Estimates from a network trained on simulations for materials that may not exist (not calculations)

Within ML-HSE06, Ti on Al's site in CuAlSnSe4 (I-4) (remark: further charges may be stable) is found to have a transition level above valence band (0/-1) of 1.60 eV.

Within ML-r2SCAN+rVV10 with HSE06 band edges, P on the Y site in Sr3YP3 (No. 64) (remark: further charges may be stable) is found to have a transition level above valence band (0/-1) of 1.32 eV.

Substitutional Zr on the Sc site in Y3ScO6 (No. 148) was studied in ML-r2SCAN with HSE06 band edges (remark: further charges may be stable), where its transition level above valence band (0/-1) equals 5.49 eV.

Within ML-DD-RSH-CAM, W on S's site in Ag2ZnGeSe2S2 (C2) (remark: further charges may be stable) is found to have a transition level above valence band (0/-1) of 1.54 eV.

Sr on Sb's site in Sb2SrS6 (C2/m) was studied in ML-r2SCAN+rVV10 with HSE06 band edges (remark: further charges may be stable), where its transition level above valence band (0/-1) equals 0.57 eV.

F on O's site in Y3IrO6 (R-3) was studied in ML-r2SCAN with HSE06 band edges (remark: further charges may be stable), where its transition level above valence band (0/-1) equals 1.98 eV.

Within ML-r2SCAN with HSE06 band edges, a S monovacancy in K4Pr2Se3S4 (No. 5) (remark: further charges may be stable; 4f levels left out) is found to have a transition level above valence band (0/-1) of 1.69 eV.

O on As's site in Ca2Be3CdAs2P2 (C2) was studied in ML-HSE06 (remark: further charges may be stable), where its transition level above valence band (0/-1) equals 1.07 eV.

Within ML-r2SCAN+rVV10 with HSE06 band edges, Pm on Pt's site in PtOF2 (Pca21) (remark: further charges may be stable; 4f levels left out) is found to have a transition level above valence band (0/-1) of 0.77 eV.

Li on Zn's site in Mg3ZnS4 (P-43m) was studied in ML-r2SCAN with HSE06 band edges (remark: further charges may be stable), where its transition level above valence band (0/-1) equals 1.11 eV.

Substitutional C on the O site in ordered In0.5Ga0.5ClO (No. 4) was studied in ML-HSE06 (remark: further charges may be stable), where its transition level above valence band (0/-1) equals 3.08 eV.

A Se monovacancy in CuInSiSe4 (No. 82) was studied in ML-r2SCAN with HSE06 band edges (remark: further charges may be stable), where its transition level above valence band (0/-1) equals 1.82 eV.

Within ML-r2SCAN with HSE06 band edges, substitutional Hg on the Na site in sodium carbodiimide (Na2CN2) (No. 139) (remark: further charges may be stable) is found to have a transition level above valence band (0/-1) of 3.00 eV.

Within ML-HSE06, substitutional Zr on the Zn site in ordered Cd0.5Zn0.5Te (No. 160) (remark: further charges may be stable) is found to have a transition level above valence band (0/-1) of 1.85 eV.

A S interstitial in Zn3O2S (No. 9) was studied in ML-r2SCAN+rVV10 with HSE06 band edges (remark: further charges may be stable), where its transition level above valence band (0/-1) equals 2.41 eV.

In on the N site in Be2InPN4 (No. 31) was studied in ML-HSE06 (remark: further charges may be stable), where its transition level above valence band (0/-1) equals 3.41 eV.